Compound & Space group & Case & Functional & Solution energy relative to the elemental solute [eV] \\
\hline
Hf & P6$_3$/mmc & Cr at infinite dilution & ML-DFT-r2SCAN & 0.82 \\
Mn & P4$_1$32 & Sc at infinite dilution & ML-DFT-r2SCAN & 0.10 \\
fcc Sc & - & Co at infinite dilution & ML-DFT-r2SCAN & 0.40 \\
In & Fd-3m & dilute Mn solute & ML-DFT-r2SCAN & 0.58 \\
A15 W & - & Sr at infinite dilution & ML-DFT-r2SCAN & 6.52 \\
Cu & Fm$\bar{3}$m & Y at infinite dilution & ML-DFT-r2SCAN & 1.07 \\
face-centered cubic Pd & - & Si at infinite dilution & ML-DFT-r2SCAN & -1.83 \\
La & P6$_3$/mmc & Ca at infinite dilution & ML-DFT-r2SCAN & 0.17 \\
Ir & Fm$\bar{3}$m & Au at infinite dilution & ML-DFT-r2SCAN & 1.44 \\
Ta & Im$\bar{3}$m & Ag at infinite dilution & ML-DFT-r2SCAN & 1.00 \\
Pt & Fm-3m & dilute Fe solute & ML-DFT-r2SCAN & -1.36 \\